Task: estimate the ML-r2SCAN with HSE06's shift result for amorphous Si63Al28B9 oxynitride with 45% N (remark: a learned potential made the glass; this method failed a lab check).
Answer: estimated E_Tauc 5.23 eV

Q: What does ML-r2SCAN with HSE06's shift give for amorphous Ge51Nb40Si9 oxide (remark: a learned potential made the glass; this method failed a lab check)?
A: The estimated E_Tauc is 4.69 eV.

Task: estimate the ML-r2SCAN with HSE06's shift result for amorphous AlGaAgTe (atomic ratio Al:Ga:Ag:Te = 23:15:7:55) (remark: a learned potential made the glass; this method failed a lab check).
Answer: estimated E_Tauc 1.17 eV

Task: estimate the ML-r2SCAN with HSE06's shift result for amorphous GeTeS (atomic ratio Ge:Te:S = 36:21:43) (remark: a learned potential made the glass; this method failed a lab check).
Answer: estimated E_Tauc 1.07 eV

Task: estimate the ML-r2SCAN with HSE06's shift result for amorphous Si23As7Se44Te26 (remark: a learned potential made the glass; this method failed a lab check).
Answer: estimated E_Tauc 1.43 eV

Task: estimate the ML-r2SCAN with HSE06's shift result for amorphous La–Al–Ta–O (24.5 at.% La, 9.6 at.% Al, 4.2 at.% Ta and 61.7 at.% O) (remark: a learned potential made the glass; this method failed a lab check).
Answer: estimated E_Tauc 5.25 eV

Q: What does ML-r2SCAN with HSE06's shift give for amorphous Si–Al–Sr–Ba–O–N (20.6 at.% Si, 8.7 at.% Al, 7.4 at.% Sr, 7 at.% Ba, 31.5 at.% O and 24.8 at.% N) (remark: a learned potential made the glass; this method failed a lab check)?
A: The estimated E_Tauc is 4.32 eV.

Q: What does ML-r2SCAN with HSE06's shift give for amorphous Si38Mg34Y18Al10 oxynitride with 50% N (remark: a learned potential made the glass; this method failed a lab check)?
A: The estimated E_Tauc is 4.34 eV.

Q: What does ML-r2SCAN with HSE06's shift give for amorphous Zr74Al26 oxide (remark: a learned potential made the glass; this method failed a lab check)?
A: The estimated E_Tauc is 5.22 eV.

Task: estimate the ML-r2SCAN with HSE06's shift result for amorphous HfAsSe (atomic ratio Hf:As:Se = 82:5:13) (remark: a learned potential made the glass; this method failed a lab check).
Answer: estimated E_Tauc 2.70 eV

Task: estimate the ML-r2SCAN with HSE06's shift result for amorphous Si22Se67S11 (remark: a learned potential made the glass; this method failed a lab check).
Answer: estimated E_Tauc 1.93 eV

Task: estimate the ML-r2SCAN with HSE06's shift result for amorphous GeSbTeSe (atomic ratio Ge:Sb:Te:Se = 15:8:36:41) (remark: a learned potential made the glass; this method failed a lab check).
Answer: estimated E_Tauc 1.00 eV

Task: estimate the ML-r2SCAN with HSE06's shift result for amorphous Ga–Sc–O (22.8 at.% Ga, 17.2 at.% Sc and 60 at.% O) (remark: a learned potential made the glass; this method failed a lab check).
Answer: estimated E_Tauc 4.53 eV

Q: What does ML-r2SCAN with HSE06's shift give for amorphous Si–B–Li–O (21.3 at.% Si, 11 at.% B, 5.7 at.% Li and 62 at.% O) (remark: a learned potential made the glass; this method failed a lab check)?
A: The estimated E_Tauc is 7.60 eV.

Q: What does ML-r2SCAN with HSE06's shift give for MgSi glass (atomic ratio Mg:Si = 64:36) (remark: a learned potential made the glass; this method failed a lab check)?
A: The estimated E_Tauc is 2.17 eV.

Q: What does ML-r2SCAN with HSE06's shift give for amorphous Ag96Te4 oxynitride with 24% N (remark: a learned potential made the glass; this method failed a lab check)?
A: The estimated E_Tauc is 1.61 eV.

Q: What does ML-r2SCAN with HSE06's shift give for amorphous Nb51Si38Y11 oxide (remark: a learned potential made the glass; this method failed a lab check)?
A: The estimated E_Tauc is 4.48 eV.

Task: estimate the ML-r2SCAN with HSE06's shift result for amorphous Zn–Si–W–O (21.9 at.% Zn, 10 at.% Si, 6.5 at.% W and 61.5 at.% O) (remark: a learned potential made the glass; this method failed a lab check).
Answer: estimated E_Tauc 4.24 eV

Q: What does ML-r2SCAN with HSE06's shift give for amorphous In–Zn–W–Ga–O (25.5 at.% In, 6.9 at.% Zn, 4.6 at.% W, 1.5 at.% Ga and 61.4 at.% O) (remark: a learned potential made the glass; this method failed a lab check)?
A: The estimated E_Tauc is 2.86 eV.

Q: What does ML-r2SCAN with HSE06's shift give for amorphous Si–La–Zr–O (20.3 at.% Si, 10.2 at.% La, 4.6 at.% Zr and 65 at.% O) (remark: a learned potential made the glass; this method failed a lab check)?
A: The estimated E_Tauc is 6.00 eV.

Task: estimate the ML-r2SCAN with HSE06's shift result for amorphous Ta–W–O (14.5 at.% Ta, 12.3 at.% W and 73.2 at.% O) (remark: a learned potential made the glass; this method failed a lab check).
Answer: estimated E_Tauc 4.11 eV

Q: What does ML-r2SCAN with HSE06's shift give for amorphous Zr–Ta–Si–O (29.61 at.% Zr, 2.63 at.% Ta, 0.66 at.% Si and 67.11 at.% O) (remark: a learned potential made the glass; this method failed a lab check)?
A: The estimated E_Tauc is 4.99 eV.

Q: What does ML-r2SCAN with HSE06's shift give for amorphous GaSrSe (atomic ratio Ga:Sr:Se = 14:11:75) (remark: a learned potential made the glass; this method failed a lab check)?
A: The estimated E_Tauc is 1.53 eV.

Task: estimate the ML-r2SCAN with HSE06's shift result for amorphous Zr–Ti–Si–O (13.3 at.% Zr, 10.7 at.% Ti, 9.3 at.% Si and 66.7 at.% O) (remark: a learned potential made the glass; this method failed a lab check).
Answer: estimated E_Tauc 4.43 eV